formula, symmetry, system, theory, remark, result
RhMn4Hf5, P4/mmm, (110) surface plane, ML-r²SCAN, -, work function Φ 4.24 eV
Gd2CsF7, Cmmm, -, ML-r²SCAN, -, effective mass (holes) 11.8 m_e
RhPb on c-BN(110), -, -, ML-r²SCAN, -, γ_int 3.58 J m-2
CdGa2Te2Se2, C2, -, ML-r2SCAN+rVV10, -, rigidity modulus 19.7 GPa
1L MoS2 contacted by Nb(110), -, -, ML-r2SCAN+rVV10, -, ideal work of separation (unrelaxed) 2.29 J m-2
CaSnO3/CaTiO3 on a (001) KTaO3 substrate, -, -, an ML model of a dielectric-dependent hybrid+SOC, this method failed a lab check, VBO (CaSnO3 − CaTiO3) -0.90 eV
Cu3As2O8, P-1, -, ML-r2SCAN+U, -, E_form -1.15 eV/atom
IrSn2 deposited on O-terminated diamond(100), -, -, ML-r2SCAN with HSE06 band edges, this method failed a lab check, Schottky barrier Φn 3.02 eV
V9AgY2S18, C2/m, (31-1) surface plane, ML-r²SCAN, -, surface formation energy 0.44 J m-2
Zr, P63/mmc, dilute Co solute, ML-r²SCAN, -, solution enthalpy referenced to the pure solute element 1.00 eV
C12H12Lu2O4S4, P21/c, -, ML-HSE, -, predicted bandgap energy 3.78 eV
non-crystalline In0.55Sn0.26Zn0.19O1.535, -, -, ML-r2SCAN+rVV10, a learned potential made the glass, ρ 6.64 g/cm^3